Machine-learning estimates, not calculations

ML-HSE06 run on polar orthorhombic HfO2, Fe substituting for Hf next to the C_O substitutional defect (remark: shallow levels aren't counted) finished: transition level above valence band (+2/+1) = 3.23 eV